Estimated by a model fitted to DFT

At the estimated r2SCAN+rVV10 level, Pnnm InS(100) on Fd-3m Si(100) shows an interfacial work of separation of 1.63 J/m2.
At the estimated r2SCAN+rVV10 level, rhombohedral NaHoS2(10-14) with an orthorhombic Sr3Sn2O7(100) overlayer shows an interfacial work of separation of 1.21 J/m2.
At the estimated r2SCAN+rVV10 level, monoclinic CoGe(110) with a tetragonal TiAl3(101) overlayer shows an interfacial work of separation of 3.75 J/m2.
At the estimated r2SCAN+rVV10 level, hexagonal Ti(0001) with an orthorhombic Pt3Ge2(100) overlayer shows an interfacial work of separation of 4.57 J/m2.
According to estimated r2SCAN+rVV10, Fd-3m Y2Ti2O7(110) on C2221 Y3TaO7(100) has an interfacial work of separation of 2.48 J/m2.
At the estimated r2SCAN+rVV10 level, hexagonal TiB2(10-11) with a bcc V(111) overlayer shows an interfacial work of separation of 4.55 J/m2.
According to estimated r2SCAN+rVV10, Pm-3m Rb3AuO(110) on F-43m GaP(110) has an interfacial work of separation of 0.46 J/m2.
According to estimated r2SCAN+rVV10, hexagonal LiO(0001) with an oP10-CrB4(001) overlayer (remark: this method failed a lab check: work of separation) has an interfacial work of separation of 1.02 J/m2.
At the estimated r2SCAN+rVV10 level, cubic CaSe(100) with a hexagonal Co(10-10) overlayer (remark: this method failed a lab check: work of separation) shows an interfacial work of separation of 1.59 J/m2.
At the estimated r2SCAN+rVV10 level, I4/mcm W2B(211) on Pn-3m Cu2O(110) (remark: this method failed a lab check: work of separation) shows an interfacial work of separation of 2.99 J/m2.
According to estimated r2SCAN+rVV10, rhombohedral ZnSnF6(01-12) with a cubic Ir(111) overlayer (remark: this method failed a lab check: work of separation) has an interfacial work of separation of 0.53 J/m2.
According to estimated r2SCAN+rVV10, orthorhombic YSi(010) with an A15 Nb3Au(100) overlayer has an interfacial work of separation of 2.48 J/m2.
According to estimated r2SCAN+rVV10, hexagonal Ti5Si3(0001) with a WC-type ZrTe(10-10) overlayer has an interfacial work of separation of 1.61 J/m2.
At the estimated r2SCAN+rVV10 level, TiSi2(010) [Cmcm] with an orthorhombic Ta5B6(010) overlayer shows an interfacial work of separation of 4.47 J/m2.
According to estimated r2SCAN+rVV10, trigonal CaO2H2(0001) with a tetragonal Hf2Ge(112) overlayer (remark: this method failed a lab check: work of separation) has an interfacial work of separation of 0.93 J/m2.
According to estimated r2SCAN+rVV10, antiperovskite K3AuO(110) with an orthorhombic MgB4(101) overlayer has an interfacial work of separation of 1.05 J/m2.
According to estimated r2SCAN+rVV10, hexagonal LaCu2(10-11) with a cubic LaNi2(110) overlayer has an interfacial work of separation of 2.35 J/m2.
At the estimated r2SCAN+rVV10 level, tetragonal Ta2Ni(110) with a tetragonal Hf3Te2(001) overlayer shows an interfacial work of separation of 1.89 J/m2.
According to estimated r2SCAN+rVV10, P2/c GdTaO4(010) on P-3m1 La2O3(0001) has an interfacial work of separation of 1.36 J/m2.
According to estimated r2SCAN+rVV10, C40 TaGe2(0001) with a hcp Os(0001) overlayer has an interfacial work of separation of 4.41 J/m2.
According to estimated r2SCAN+rVV10, orthorhombic Sb2Se3(100) with an orthorhombic MoP2(111) overlayer (remark: this method failed a lab check: work of separation) has an interfacial work of separation of 0.65 J/m2.
At the estimated r2SCAN+rVV10 level, triclinic Fe3Al2Si3(001) with a rhombohedral BaSiF6(11-20) overlayer shows an interfacial work of separation of 0.7 J/m2.
At the estimated r2SCAN+rVV10 level, hexagonal LaZn5(10-10) with a tetragonal Zr2Si(101) overlayer shows an interfacial work of separation of 2.93 J/m2.
According to estimated r2SCAN+rVV10, hexagonal ZnS(0001)A with a rhombohedral RbLuS2(0001) overlayer has an interfacial work of separation of 0.24 J/m2.
According to estimated r2SCAN+rVV10, orthorhombic NiSi(011) with a tetragonal FePt(101) overlayer has an interfacial work of separation of 3.13 J/m2.
According to estimated r2SCAN+rVV10, P3121 Se(10-10) on I41/amd HfSiO4(110) has an interfacial work of separation of 0.27 J/m2.
At the estimated r2SCAN+rVV10 level, R-3m Bi4Se3(0001) on P21/c As2S3(010) (remark: this method failed a lab check: work of separation) shows an interfacial work of separation of 0.29 J/m2.
At the estimated r2SCAN+rVV10 level, rhombohedral PdCoO2(01-12) with a TaN(10-11) [P-6m2] overlayer shows an interfacial work of separation of 3.9 J/m2.
According to estimated r2SCAN+rVV10, Fm-3m Fe3Al(100) on Fm-3m Pt(111) has an interfacial work of separation of 5.01 J/m2.
According to estimated r2SCAN+rVV10, cubic YH2(110) with a cubic PtSn2(110) overlayer has an interfacial work of separation of 1.6 J/m2.
At the estimated r2SCAN+rVV10 level, tetragonal BaSe3(100) with a fcc Pd(110) overlayer (remark: this method failed a lab check: work of separation) shows an interfacial work of separation of 2.33 J/m2.
At the estimated r2SCAN+rVV10 level, cubic TaIr3(111) with a B20 PdGa(110) overlayer shows an interfacial work of separation of 3.75 J/m2.